Estimates, from a fitted model

# ML-estimated elastic modulus [GPa]; ML-estimated modulus of rigidity [GPa]; ML-estimated Debye temperature [kelvin]
iron(III) selenide 46.9, 18, 210
Cu4NdPt 116, 42, 270
Mn0.44Pt3.56 211, 80, 250
CRh3 244, 90, 380
YH3N2 81, 32, 450
C3Rh2Sn3Zr2 141, 54, 290
Hf0.95Si0.05 148, 57, 240
CuBSe2 125, 49, 340
BiCH6Ru (space group Pna21) 40.2, 16, 240
Mo0.66W0.34C 604, 270, 730
Ti0.9Mn0.1C0.98 449, 190, 880
Pt2Sb2ScZn 109, 41, 240
Ag9Mn3P7Sm2 99, 38, 250
Ca4Cu2O11Ta2 180, 70, 440
C9OTi2V8 403, 170, 820